crystal; symmetry; system; method; remark; result
orthorhombic ZrO2; Pca2_1, No. 29; Pd interstitial defect; ML-r2SCAN with HSE06 band edges; further charges may be stable; (+/0) donor level above the valence band 3.09 eV
rhombohedral Na2Nb4O11; R-3c, No. 167; -; ML-r2SCAN meta-GGA; -; conduction-band effective mass 1.98 m_0
Fe2Mn3O8; C2/m; -; ML-HSE06, on the structure from r2SCAN+U; -; optical dielectric constant ε∞ calculated with HSE06 6.11
monoclinic ordered In0.5Al0.5LaO3; C2/c, No. 15; -; ML-r2SCAN meta-GGA; -; mh* 1.69 m_0
CsTeNbO6; P21/c; -; ML-r2SCAN meta-GGA; -; G 50 GPa
single-layer Sb2Te3 supported on TaSe2; -; -; ML-r2SCAN+rVV10 with HSE06 band edges; this method failed a lab check; Schottky barrier height for electrons 0.56 eV
tetragonal ZnGe3Te4; I4/mmm, No. 139; -; ML-r2SCAN+rVV10; without LO-TO splitting; ω_max(Γ) 153 cm⁻¹
Fm-3m ScN(100) on Cc Cu2GeS3(010); -; -; ML-r2SCAN+rVV10 with HSE06 band edges; -; valence band step from Cu2GeS3 to ScN -0.17 eV
(01-1)-oriented triclinic Li3Tl3V2S8 surface; P-1, No. 2; -; ML-r2SCAN meta-GGA; -; valence band maximum below the vacuum level 5.73 eV
Zn2SnO4; Imma; interstitial F; an ML model of the study of a defect (r2SCAN, against HSE06's band edges); further charges may be stable; defect formation energy for a midgap Fermi level, minimized over the allowed atomic chemical potentials 2.58 eV
cubic NiPtZn3Si; F-43m, No. 216; -; ML-r2SCAN meta-GGA; -; G 46.8 GPa
monoclinic KYb(AlH4)4; C2/c, No. 15; -; ML-r2SCAN meta-GGA; without LO-TO splitting; ω_max(Γ) 2060 cm⁻¹
Ca3Y3ZrTl8Pd; P4/mmm; (100) surface; ML-BEEF-vdW, on RPBE's structures; -; adsorption energy ΔE_O calculated with the BEEF-vdW functional -2.42 eV
glassy Te-Ga (17 at.% Ga, balance Te); -; -; ML-r2SCAN+D3; a learned potential made the glass; formation energy -0.05 eV/atom
orthorhombic NaGaS2; Pna2_1, No. 33; Ga self-interstitial; ML-r2SCAN with HSE06 band edges; further charges may be stable; (+/0) donor level above the valence band 3.02 eV
CaTiN2; P4/nmm; -; ML-r2SCAN meta-GGA; -; static relative permittivity 27.9
(010)-oriented monoclinic TeHfO4 surface; C2/c, No. 15; -; ML-RPBE; -; E_ads(H) from RPBE 0.72 eV
orthorhombic CoAlB; Pnma, No. 62; -; ML-r2SCAN meta-GGA; -; electrical resistivity at 300 K 22.3 μΩ·cm
monoclinic Gd5Co2Ni4Sb3; Pm, No. 6; -; ML-r2SCAN meta-GGA; -; average linear thermal expansion coefficient at 300 K 12.2 ppm/°C
Mo(110)/bixbyite-type Sc2O3(110); -; -; ML-r2SCAN+rVV10 with HSE06 band edges; -; Schottky barrier height for electrons 1.67 eV
junction between In0.0625Al0.8125Ga0.125As0.9375Sb0.0625 and In0.4375Al0.4375Ga0.125P (substrate: Ge(110)); -; -; ML-HSE06+SOC; this method failed a lab check; conduction band step from In0.0625Al0.8125Ga0.125As0.9375Sb0.0625 to In0.4375Al0.4375Ga0.125P 0.04 eV
CdSe(10-10) contacted by Hf3Rh5; -; -; ML-r2SCAN with HSE06 band edges; this method failed a lab check; Schottky barrier height for electrons -0.16 eV
tetragonal CrNi3Cu12; P4/mmm, No. 123; -; ML-r2SCAN meta-GGA; -; ΔEf 0.04 eV/atom
amorphous Al60Sb40 oxynitride with 30% N; -; -; ML-r2SCAN meta-GGA; a learned potential made the glass; formation energy -1.96 eV/atom
(210)-oriented cubic ordered GaP0.25As0.75 surface; P-43m, No. 215; from the bulk band edges; ML-HSE06 hybrid DFT; -; valence band maximum below the vacuum level 5.15 eV
diamond(110) contacted by Ti2N; -; -; ML-r2SCAN with HSE06 band edges; this method failed a lab check; Schottky barrier height for electrons 4.34 eV
glassy Si-Te-As (31 at.% Te and 11 at.% As, balance Si); -; -; ML-r2SCAN+rVV10; a learned potential made the glass; density 3.85 g/cm³
Ta(110) (Im-3m)/Sr3Sn2O7(100) (Cmcm) interface, lattice match 2; -; -; ML-r2SCAN+rVV10; this method failed a lab check; ideal work of separation 1.32 J/m2
monoclinic SrLaZrO4; C2/m, No. 12; -; ML-SCAN; -; ΔEf -3.38 eV/atom
hexagonal Hf2N2Se; P6_3/mmc, No. 194; Pt replacing Hf, in the growth that favours it most; ML-r2SCAN with HSE06 band edges; further charges may be stable; formation energy for EF in the middle of the band gap 4.44 eV
I4/mmm Y2BiO2(001) on Pm-3m CsPbF3(100); -; -; ML-r2SCAN+rVV10; this method failed a lab check; ideal work of separation 1.70 J/m2
monoclinic Y12Zr8Bi9Sb3; P2/m, No. 10; -; ML-r2SCAN meta-GGA; -; ΔEf -0.82 eV/atom